These calculated values have been blurred a little, so none is exact

* diamond cubic Si, Ge–Au defect pair (Ge_Si–Au_Si): approximate HSE06 pairing energy (positive if bound) for neutral pair from neutral constituents -0.29 eV
* monoclinic HfO2 (P2_1/c, #14), vacancy–F defect pair (V_O–F_O): approximate HSE06 pairing energy (positive if bound) for F_O^+ + V_O^2+ -> (F_O-V_O)^3+ -0.25 eV